At the ML-HSE06 + spin-orbit coupling level, the Al0.9375Ga0.0625As0.5P0.5–AlAs0.3125P0.5Sb0.1875 heterointerface, pseudomorphic on GaAs(001) shows a predicted band gap E_g of Al0.9375Ga0.0625As0.5P0.5 of 1.91 eV.